ML estimates for known or invented materials (not calculations)

Ba3NiRu2O9 [P6_3/mmc, no. 194], (0001) slab, from the bulk band edges by ML-hybrid DFT (HSE06) → IP 5.41 eV
BeSiAs2 [I-42d, no. 122], (001) slab by ML-DFT (r2SCAN) → γ_surf 1.19 J/m²
62SnO2–22WO3–16GeO2 glass (mol%) by ML-r2SCAN with HSE06's shift (remark: a learned potential made the glass; this method failed a lab check) → estimated Tauc-plot optical bandgap 3.46 eV
C4H10CuN12 [P21/c], (001) surface by ML-r2SCAN+rVV10 → IP 5.84 eV
RhPtAs [Pnma, no. 62], (210) slab by ML-RPBE → ΔE_CH3* (RPBE) 0.83 eV
cubic TiW(100) [bcc (100)] grown on titanium dioxide (110) (P4_2/mnm) by ML-r2SCAN+rVV10 (remark: this method failed a lab check) → work of separation (WoS) 2.56 J/m²
Na2GaFeMo2O10 [C2/c, no. 15] by ML-hybrid DFT (HSE06) → heat of formation -1.93 eV atom⁻¹
Ca3Al2Si3O12 garnet, point defect Au_Ca by ML-DD-RSH-CAM (remark: further charges may be stable) → E(−1/0) - E_VBM 5.21 eV
Cs5Ba3Zn2P5 [P4/nmm, no. 129] by ML-hybrid DFT (HSE06) → electronic contribution to the dielectric constant 5.72
Pr2Pd7ZnP3 [I-4m2, no. 119], (116) slab by ML-DFT (r2SCAN) → workfunction 4.14 eV
interface of LaAlxIn1−xO3 (x = 0.75) with silver tantalate, strained to Ba0.5Sr0.5TiO3 (001) by an ML model of a dielectric-dependent hybrid + SOC (remark: this method failed a lab check) → conduction-band edge of AgTaO3 above that of LaAl0.75In0.25O3 -2.35 eV
Y3Ir2Sn2Si4 [Immm, no. 71] by ML-DFT (r2SCAN) → heat of formation -0.83 eV atom⁻¹
iron(110)–single-layer arsenene interface by ML-r2SCAN+rVV10 with HSE06 band edges (remark: this method failed a lab check) → E_c − E_F at the interface 0.79 eV
Ba2Rh5Ge4 [Fmmm, no. 69] by ML-DFT (r2SCAN) → free-carrier plasma frequency 3.28 eV
amorphous Ni66Si23Nb11 by ML-DFT (r2SCAN) (remark: a learned potential made the glass; the modulus is about 15% above a fully relaxed glass's) → Young's modulus 143 GPa
Ca2Si3SnO10 [Pc] by ML-DFT (r2SCAN) → average lattice thermal conductivity κ_L at room temperature without isotope scattering (Boltzmann transport equation, r2SCAN) 2.18 W m⁻¹ K⁻¹